Estimates, from a fitted model

# ML-estimated static dielectric constant; ML-estimated band gap [eV]; ML-estimated enthalpy of formation [eV/atom]
Rb2Gd6Se3S6O22: 10 4.40 -2.40
BaFe4Sb2O12: 16 1.92 -1.92
Er0.98Ca0.02MnO3: 17 1.33 -3.05
PbSn0.59Ti0.41O3: 718 3.25 -1.98
Gd0.8Y0.2MnO3: 20 1.33 -2.99
Cd4ErB3O10: 12 3.71 -2.29
Ce2SiTe5: 16 1.00 -1.20
Na6YbHo2Cl15: 6.4 3.88 -2.37
CsTaF6: 5.7 7.80 -3.43
Zr3SnO8: 22 5.00 -3.34
FeSe0.99O0.01: 15 0.88 -0.36
K2Cu(NO3)4 (P-1, #2): 5.0 3.00 -0.75
Fe2O7Sm2Sr: 26 2.13 -2.90
Li2Ca3Si6O16: 7.8 7.63 -3.22
Rb5Hg2F9: 8.0 4.70 -2.42
Eu2MnPdO5: 18 1.59 -2.49